Surrogate-model predictions

We ran ML-HSE06 on Zn on Zr's site next to a vacancy of Zr in HfZrO4 [Pc] (an ordered alloy) (remark: shallow levels aren't counted) and found that its transition level above valence band (0/-1) is 1.33 eV.